crystal  symmetry  theory  cohesive energy of the solid [eV per atom]
ZnSc2Mo3N6  C2/m  ML-r²SCAN  5.60
K4Na6Li6Cu9N15  I-4m2  ML-r²SCAN  3.33